Ga$_{9}$Al$_{7}$O$_{24}$ (C2/m, No. 12)
functional: ML-r2SCANh
optical permittivity ε$_{opt}$: 3.2

LaHfTaO$_{6}$ (P$\bar{3}$1c, No. 163)
functional: ML-hybrid DFT (HSE06)
optical permittivity ε$_{opt}$: 3.9

PbBAsO$_{5}$ (P3$_{1}$, No. 144)
functional: ML-DFT (r2SCAN)
r2SCAN electronic dielectric constant: 3.7

Sb$_{2}$S$_{3}$ (P$\bar{3}$m1, No. 164)
functional: ML-hybrid DFT (HSE06)
optical permittivity ε$_{opt}$: 13

Cs$_{2}$NaVS$_{4}$ (P2$_{1}$/m, No. 11)
functional: ML-hybrid DFT (HSE06)
optical permittivity ε$_{opt}$: 3.7

Y$_{4}$P$_{2}$Se$_{7}$S$_{6}$ (P1, No. 1)
functional: ML-DFT (r2SCAN)
r2SCAN electronic dielectric constant: 6.2

CaSbO$_{3}$ (R$\bar{3}$, No. 148)
functional: ML-DFT (r2SCAN)
optical permittivity ε$_{opt}$: 4.4

NbSbF$_{10}$ (P$\bar{1}$, No. 2)
functional: ML-hybrid DFT (HSE06)
optical permittivity ε$_{opt}$: 2.1

KGdTe$_{2}$ (I4/mcm, No. 140)
functional: ML-HSE06, on the structure from r2SCAN+rVV10
ε$_{∞}$ (HSE06): 6.2

CaTiO$_{3}$ (Imma, No. 74)
functional: ML-DFT (r2SCAN)
optical permittivity ε$_{opt}$: 5.6

NaRuAlH$_{6}$ (F$\bar{4}$3m, No. 216)
functional: ML-hybrid DFT (HSE06)
optical permittivity ε$_{opt}$: 4.6

Sr$_{3}$CaAs$_{2}$Cl$_{2}$ (Cm, No. 8)
functional: ML-DFT (r2SCAN)
optical permittivity ε$_{opt}$: 5.3

SrTeS2 (Pm)
functional: ML-r2SCAN and r2SCAN+rVV10
optical permittivity ε$_{opt}$: 9

MgV2O2F8 (C2/m)
functional: ML-r2SCAN and r2SCAN+rVV10
optical permittivity ε$_{opt}$: 2.3

Na$_{2}$SrP$_{4}$O$_{12}$ (Cm, No. 8)
functional: ML-hybrid DFT (HSE06)
optical permittivity ε$_{opt}$: 2.3

SrY2ZrO6 (R3)
functional: ML-hybrid DFT (HSE06)
optical permittivity ε$_{opt}$: 3.6

Ho$_{4}$ScAl$_{3}$O$_{12}$ (Pm$\bar{3}$m, No. 221)
functional: ML-DFT (r2SCAN)
optical permittivity ε$_{opt}$: 4.2

BaCaSn$_{2}$S$_{6}$ (Cmcm, No. 63)
functional: ML-hybrid DFT (HSE06)
optical permittivity ε$_{opt}$: 5.8

Mg$_{4}$B$_{6}$O$_{12}$Se (I$\bar{4}$3m, No. 217)
functional: ML-DFT (r2SCAN)
optical permittivity ε$_{opt}$: 3.0

BiAsO$_{4}$ (Pm$\bar{3}$m, No. 221)
functional: ML-hybrid DFT (HSE06)
optical permittivity ε$_{opt}$: 4.9

C$_{5}$H$_{5}$CdIN$_{6}$O (P2$_{1}$/c, No. 14)
functional: ML-DFT (r2SCAN)
optical permittivity ε$_{opt}$: 3.1

KPO$_{3}$ (P$\bar{1}$, No. 2)
functional: ML-DFT (r2SCAN)
optical permittivity ε$_{opt}$: 2.3

HfGe$_{3}$O$_{8}$ (Ia$\bar{3}$, No. 206)
functional: ML-DFT (r2SCAN)
optical permittivity ε$_{opt}$: 4.1

C$_{6}$ON$_{4}$ (P2$_{1}$/c, No. 14)
functional: ML-DFT (r2SCAN)
optical permittivity ε$_{opt}$: 2.4